{"formula": "CdMgS (Cd fraction 0.1875)/SiSn (Sn fraction 0.0625) heterojunction, (001) orientation, at the in-plane lattice constant of Si0.5Ge0.5", "xc": "ML-HSE06 + SOC", "remark": "this method failed a lab check", "conduction band lineup (Si0.9375Sn0.0625 measured from Cd0.1875Mg0.8125S) [eV]": -0.4}
{"formula": "InGaAs (In fraction 0.6875)/ZnTe heterojunction, (110) orientation, at the in-plane lattice constant of Al0.125Ga0.875Sb", "xc": "ML-HSE06 + SOC", "remark": "this method failed a lab check", "conduction band lineup (ZnTe measured from In0.6875Ga0.3125As) [eV]": 1.7}
{"formula": "Al0.0625Ga0.9375As0.3125P0.6875/In0.5Al0.5As0.4375Sb0.5625 on In0.125Al0.875Sb(001)", "xc": "ML-HSE06 + SOC", "remark": "this method failed a lab check", "conduction band lineup (In0.5Al0.5As0.4375Sb0.5625 measured from Al0.0625Ga0.9375As0.3125P0.6875) [eV]": 0.6}
{"formula": "MgSe0.9375Te0.0625/Al0.875Ga0.125As0.5P0.5 on GaAs(110)", "xc": "ML-HSE06 + SOC", "remark": "this method failed a lab check", "conduction band lineup (Al0.875Ga0.125As0.5P0.5 measured from MgSe0.9375Te0.0625) [eV]": -0.1}
{"formula": "AlAsSb (Sb fraction 0.5)/Al0.3125Ga0.6875As0.625Sb0.375 heterojunction, (001) orientation, at the in-plane lattice constant of InP", "xc": "ML-HSE06 + SOC", "remark": "this method failed a lab check", "conduction band lineup (Al0.3125Ga0.6875As0.625Sb0.375 measured from AlAs0.5Sb0.5) [eV]": -0.2}
{"formula": "InGaP (In fraction 0.1875)/GaAsP (P fraction 0.625) heterojunction, (001) orientation, at the in-plane lattice constant of GaAs", "xc": "ML-HSE06 + SOC", "remark": "this method failed a lab check", "conduction band lineup (GaAs0.375P0.625 measured from In0.1875Ga0.8125P) [eV]": 0.0}
{"formula": "InAsP (P fraction 0.4375)/Hg0.125Zn0.125Mg0.75Te heterojunction, (001) orientation, at the in-plane lattice constant of GaSb", "xc": "ML-HSE06 + SOC", "remark": "this method failed a lab check", "conduction band lineup (Hg0.125Zn0.125Mg0.75Te measured from InAs0.5625P0.4375) [eV]": 1.3}
{"formula": "Al0.875Ga0.125As0.0625Sb0.9375/In0.1875Al0.8125As0.125Sb0.875 heterojunction, (001) orientation, at the in-plane lattice constant of In0.25Ga0.75Sb", "xc": "ML-HSE06 + SOC", "remark": "this method failed a lab check", "conduction band lineup (In0.1875Al0.8125As0.125Sb0.875 measured from Al0.875Ga0.125As0.0625Sb0.9375) [eV]": 0.1}